crystal; symmetry; method; remark; estimated band-gap energy [eV]
Ba4YSm2TaO12; P2/m; ML-DFT-HSE06; 4f levels left out; 2.7
AlTi₂O₅F; I4/m, no. 87; ML-DFT-r2SCAN; -; 3.1